# Learned estimates of DFT results for real and hypothetical materials (not first-principles results)

Within ML-r2SCAN+rVV10, EuSbMoH8C10O8 [P-1] is found to have a distance to the next conduction band of 0.04 eV. InAcBaTe4 [C2/m] was studied in ML-r2SCAN+rVV10, where its distance to the next conduction band equals 0.63 eV. Within ML-r²SCAN, Ti2GaLiO6 [P1] is found to have a distance to the next conduction band of 0.12 eV. CrAuOS [P21] was studied in ML-r²SCAN, where its distance to the next conduction band equals 0.12 eV. H5S3BrCl2O [P63/mmc] was studied in ML-r2SCAN+rVV10, where its distance to the next conduction band equals 0.02 eV. AgPF6 [P42/mcm] was studied in ML-r²SCAN, where its distance to the next conduction band equals 2.17 eV. Cd3(BO3)(SbO4) [P-6m2] was studied in ML-r²SCAN, where its distance to the next conduction band equals 2.72 eV. Within ML-r2SCAN+rVV10, C22H12Cl2N2O [P-1] is found to have a distance to the next conduction band of 0.11 eV. Within ML-r²SCAN, SnAg2BaS4 [I222] is found to have a distance to the next conduction band of 1.46 eV. Within ML-r²SCAN, AlRb3F6 [Fm-3m] is found to have a distance to the next conduction band of 2.43 eV. Within ML-r²SCAN, RbGe3SbPdWO13 [P-6c2] is found to have a distance to the next conduction band of 0.02 eV. SbB2O3F3 [P2] was studied in ML-r2SCAN+rVV10, where its distance to the next conduction band equals 0.51 eV. Au9AgNa2S6 [P21] was studied in ML-r2SCAN+rVV10, where its distance to the next conduction band equals 0.21 eV. InKAsS3 [P42/m] was studied in ML-r2SCAN+rVV10, where its distance to the next conduction band equals 0.05 eV. KMgScO3 [P21/m] was studied in ML-r²SCAN, where its distance to the next conduction band equals 0.31 eV. Ca2K2Si5Se13 [P-1] was studied in ML-r²SCAN, where its distance to the next conduction band equals 0.07 eV. Within ML-r2SCAN+rVV10, InK6Te4Cl [P63mc] is found to have a distance to the next conduction band of 0.31 eV. Within ML-r²SCAN, Rb2ErMg3H11 [C2/c] is found to have a distance to the next conduction band of 0.44 eV. Within ML-r²SCAN, Ho3Se4O12F [P63mc] is found to have a distance to the next conduction band of 0.00 eV. Pd2SrS3 [P41212] was studied in ML-r²SCAN, where its distance to the next conduction band equals 0.03 eV. TeCl7 [Pnma] was studied in ML-r2SCAN+rVV10, where its distance to the next conduction band equals 0.01 eV. Within ML-r2SCAN+rVV10, Ca2CsRbAs2 [P4mm] is found to have a distance to the next conduction band of 0.40 eV. C12H14BrCuN2 [P-1] was studied in ML-r2SCAN+rVV10, where its distance to the next conduction band equals 0.06 eV. Zn3Te2Pt3SeO18 [P1] was studied in ML-r²SCAN, where its distance to the next conduction band equals 0.73 eV. K3SiOF5 [Cm] was studied in ML-r²SCAN, where its distance to the next conduction band equals 2.30 eV. P4S10 [R3] was studied in ML-r²SCAN, where its distance to the next conduction band equals 0.07 eV. Within ML-r2SCAN+rVV10, Pb2GeCl8 [Pc] is found to have a distance to the next conduction band of 0.61 eV. Sn20H12N2O8 [P-1] was studied in ML-r2SCAN+rVV10, where its distance to the next conduction band equals 0.26 eV. KPN2 [I-42d] was studied in ML-r2SCAN+rVV10, where its distance to the next conduction band equals 0.51 eV. Au5H9VO4 [Ibam] was studied in ML-r2SCAN+rVV10, where its distance to the next conduction band equals 0.49 eV. Within ML-r2SCAN+rVV10, Ba2Li2La2Te3S3 [C2221] is found to have a distance to the next conduction band of 0.27 eV. TlGa3B4O12 [P2/c] was studied in ML-r2SCAN+rVV10, where its distance to the next conduction band equals 1.20 eV.